rhombohedral MgS (R3m), substitutional antimony impurity at the sulfur site by ML-DD-RSH-CAM (remark: further charges may be stable) → E(−1/0) - E_VBM 3.11 eV